Calculated results with some random noise added

2H-AlN, H_i defect and H at an interstitial site on neighbouring sites; approximate HSE06; binding energy of the pair in charge state -2: -0.59 eV
monoclinic HfO2 in P21/c, first-neighbour pair formed by Ca substituting for Hf and the F interstitial; approximate HSE06 (remark: Ca_Hf–F_i can rearrange into a lower defect; F_i can rearrange into a lower defect); binding energy (Fermi level at the conduction band's bottom): 0.17 eV
4H-SiC, fluorine in place of one carbon atom paired with a carbon vacancy; approximate HSE06; fixed-charge binding energy (q = +2): 1.38 eV